Surrogate-model predictions

formula & functional & remark & work of separation [J/m²] \\
\hline
Mo$_2$GaC(10$\bar{1}$2) [P6$_3$/mmc] on top of Mg$_2$Ge(110) [Fm$\bar{3}$m] & ML-estimated r²SCAN+rVV10 & this method failed a lab check: work of separation & 2 \\
Mg$_2$PN$_3$(100) [Cmc2$_1$] on top of Si$_2$N$_2$O(100) [Cmc2$_1$] & ML-estimated r²SCAN+rVV10 & - & 0.9 \\